Surrogate-model predictions

monoclinic HfO2 (P21/c), La on Hf's site next to interstitial F | estimated hybrid DFT (HSE06) | binding energy of the complex (La_Hf^{0} + F_i^{+} → (La_Hf-F_i)^{+}, > 0 is attractive): 1.68 eV
4H-silicon carbide, Zn atom occupying a C lattice site paired with an Al atom occupying a Si lattice site | surrogate hybrid DFT (HSE06) | binding energy of the complex (Al_Si^{0} + Zn_C^{+} → (Al_Si-Zn_C)^{+}, > 0 is attractive): 1.55 eV
hexagonal gallium(III) nitride, Te atom occupying a N lattice site paired with an In atom occupying a Ga lattice site | surrogate hybrid DFT (HSE06) | binding energy of the complex (In_Ga^{0} + Te_N^{+} → (In_Ga-Te_N)^{+}, > 0 is attractive): -0.1 eV